According to ML-r²SCAN, tetragonal Ca2NbIr (space group P4/nmm) has a zero-point energy (ZPE) of 26.0 meV/atom.

According to ML-r²SCAN+rVV10, tetragonal Ga4GeAs2Te (space group P4/n) has a zero-point energy (ZPE) of 30.9 meV/atom.

According to ML-r²SCAN, orthorhombic DyAg4Pd9Pt6 (space group Amm2) has a zero-point energy (ZPE) of 23.6 meV/atom.

At the ML-r²SCAN+rVV10 level, trigonal Gd2CF2 (space group P-3m1) shows a zero-point energy (ZPE) of 44.9 meV/atom.

At the ML-r²SCAN+rVV10 level, rhombohedral CuGaP2S6 (space group R3) shows a zero-point energy (ZPE) of 48.7 meV/atom.

According to ML-r²SCAN+U, rhombohedral MgTc2SnO6 (space group R3) has a zero-point energy (ZPE) of 67.6 meV/atom.

At the ML-r²SCAN+rVV10 level, tetragonal mercury gallium telluride (space group I-4) shows a zero-point energy (ZPE) of 21.5 meV/atom.

According to ML-r²SCAN+U, triclinic Zn2Mo3O8 (space group P-1) has a zero-point energy (ZPE) of 68.8 meV/atom.

At the ML-r²SCAN level, rhombohedral Al(H2VO4)3 (space group R3c) shows a zero-point energy (ZPE) of 139 meV/atom.

At the ML-r²SCAN level, Mg3GeO5 (space group C2/m) shows a zero-point energy (ZPE) of 76 meV/atom.

According to ML-r²SCAN, orthorhombic GaNb2VO8 (space group P2_12_12) has a zero-point energy (ZPE) of 71.4 meV/atom.

According to ML-r²SCAN, rhombohedral InNbF6 (space group R-3m) has a zero-point energy (ZPE) of 45.0 meV/atom.

According to ML-r²SCAN, Sr2Mg2Sb2O (space group P63/mmc) has a zero-point energy (ZPE) of 33.1 meV/atom.

According to ML-r²SCAN, RaRuOF4 (space group Pbcm) has a zero-point energy (ZPE) of 50.9 meV/atom.

At the ML-r²SCAN level, monoclinic KCa(SO4)F (space group C2/c) shows a zero-point energy (ZPE) of 76 meV/atom.

At the ML-r²SCAN level, orthorhombic caesium niobate (space group Pna2_1) shows a zero-point energy (ZPE) of 57.7 meV/atom.

According to ML-r²SCAN+U, trigonal Au3TiPa2O9 (space group P-3m1) has a zero-point energy (ZPE) of 52.9 meV/atom.

According to ML-r²SCAN, Mg2MoO5 (space group P21/m) has a zero-point energy (ZPE) of 73.5 meV/atom.

At the ML-r²SCAN level, monoclinic Cu3Ca2ThSe6 (space group C2/m) shows a zero-point energy (ZPE) of 24.6 meV/atom.

According to ML-r²SCAN, Ba8Zn3Ag18Pb2F44 (space group Cm) has a zero-point energy (ZPE) of 32.2 meV/atom.

According to ML-r²SCAN, LaAl16Bi3O30 (space group P213) has a zero-point energy (ZPE) of 84 meV/atom.

According to ML-r²SCAN+U, rhombohedral NiSn(ScO3)2 (space group R-3) has a zero-point energy (ZPE) of 67.6 meV/atom.

At the ML-r²SCAN level, orthorhombic PdHfS (space group Pca2_1) shows a zero-point energy (ZPE) of 32.2 meV/atom.

At the ML-r²SCAN+U level, hexagonal Mg2Mn3O8 (space group P6_3mc) shows a zero-point energy (ZPE) of 80 meV/atom.

According to ML-r²SCAN, orthorhombic NaCdVO4 (space group Pna2_1) has a zero-point energy (ZPE) of 63.3 meV/atom.

According to ML-r²SCAN, triclinic Li2Sc3AsWO10 (space group P1) has a zero-point energy (ZPE) of 68.8 meV/atom.

At the ML-r²SCAN+U level, SmCrSeO6 (space group P-31c) shows a zero-point energy (ZPE) of 75 meV/atom.

At the ML-r²SCAN level, BiAl2S4 (space group P4/nnc) shows a zero-point energy (ZPE) of 45.9 meV/atom.

At the ML-r²SCAN level, La2OsAlS5 (space group Cmc21) shows a zero-point energy (ZPE) of 39.2 meV/atom.

According to ML-r²SCAN, rhombohedral Sr6La2InRhO12 (space group R-3c) has a zero-point energy (ZPE) of 48.4 meV/atom.

At the ML-r²SCAN level, tetragonal Si3H4 (space group I-42d) shows a zero-point energy (ZPE) of 145 meV/atom.

At the ML-r²SCAN level, BaLa2BeTe5 (space group I4/mcm) shows a zero-point energy (ZPE) of 22.5 meV/atom.